TmAlCO (R-3m, rhombohedral); ML-r²SCAN; modulus of elasticity in shear 127 GPa
K(110) in contact with Y2O3(110); ML-r2SCAN+rVV10 (remark: this method failed a lab check); work of separation 0.48 J/m2
SrAg2GeS4 (211) surface (Ama2, orthorhombic), from the bulk band edges; ML-r2SCAN+rVV10; E_vac − E_VBM 5.31 eV
BeCN2 (I-4m2, tetragonal), H interstitial defect (H_i); ML-r2SCAN with HSE06 band edges (remark: further charges may be stable); (+1/0) defect level above the top of the valence band 2.20 eV
La3AuGeSe7 (P63, hexagonal), temperature: 300; ML-r2SCAN+rVV10; mean κ_lat at 300 K with no phonon–isotope scattering (r2SCAN phonon BTE) 1.57 W m-1 K-1
crystalline CuPt/ZrO2; ML-r²SCAN (remark: a learned potential made the glass); unrelaxed W_sep 1.23 J/m2
PtSn4 on Ge(001); ML-r2SCAN with HSE06 band edges (remark: this method failed a lab check); Φ_Bn 0.65 eV
R-3m SnSb2Te4(0001) on Fdd2 PdF4(110); ML-r2SCAN+rVV10 with HSE06 band edges; valence band offset (film relative to the substrate) 2.05 eV